Rough figures, taken from calculations and perturbed at random

cubic BN, nearest-neighbor pair of the nitrogen vacancy and a Mg_B substitution
functional: approximate HSE06
energy of the +1/0 transition above the valence band top: 1.15 eV

ZnO (P63mc), Li migration by the interstitial mechanism, wurtzite, charge +1
functional: approximate r2SCAN
migration barrier (along [0 0 1]): 0.41 eV